Surrogate-model predictions

crystal	symmetry	case	method	result
corundum (Al2O3)	-	Nb_Al-Ta_Al pair	ML-estimated HSE06	fixed-charge binding energy for Nb_Al(-1) + Ta_Al(0) → Nb_Al–Ta_Al(-1) 1.68 eV
monoclinic HfO2	-	extra Na atom between lattice sites in the first coordination shell of a vacancy on the Hf sublattice	ML-predicted HSE06	binding energy of the pair in charge state +2 1.48 eV
beta-Si3N4	P63/m	Fe on the Si site next to Si at a N site	ML-HSE06	energy released by the reaction Fe_Si(+1) + Si_N(+2) → Fe_Si–Si_N(+3) 4.08 eV
rhombohedral LaAlO3	-	complex of a Mg atom occupying an Al site and interstitial Cl	ML-HSE06	binding energy (positive if they attract) (Fermi level at the conduction band's bottom) 0.27 eV
bulk hexagonal BN	-	Mo substituting for B and Nb on the B sublattice side by side	ML-estimated HSE06	binding energy of the complex formed via Mo_B(-1) + Nb_B(0) → Mo_B–Nb_B(-1) 1.72 eV
4H-SiC	-	nearest-neighbour configuration of one Cl atom in an interstitial position and one Al atom in place of a host Si atom	ML-HSE06	charge-conserving binding energy for Al_Si(-1) + Cl_i(+1) → Al_Si–Cl_i(0) 0.98 eV
2H-WS2	P63/mmc	F on the S sublattice with one Te atom in place of a host S atom as its nearest neighbour	ML-estimated HSE06	binding energy of the pair in charge state +1 0.22 eV
diamond cubic Si	-	Pt_Si substitutional defect with the Fe interstitial as its nearest neighbour	ML-estimated HSE06	binding energy (Fermi level at the conduction band's bottom) 0.91 eV
2H-MoS2	-	nearest-neighbour pair of the Li-on-Mo substitution and a single W atom replacing Mo	ML-estimated HSE06	binding energy for all-neutral constituents 0.05 eV
wurtzite AlN	P63mc	B on Al's site next to Mo on Al's site	estimated HSE06	binding energy for B_Al(0) + Mo_Al(-2) → B_Al–Mo_Al(-2) 0.6 eV
rutile GeO2	-	1NN complex of Zr at a site normally held by Ge with an empty O lattice site	surrogate HSE06	binding energy for Zr_Ge(0) + v_O(0) → Zr_Ge–v_O(0) 0.04 eV
germanium	-	one Li atom in an interstitial position adjacent to an extra Be atom between lattice sites	surrogate HSE06	binding energy of the pair in charge state +1 0.51 eV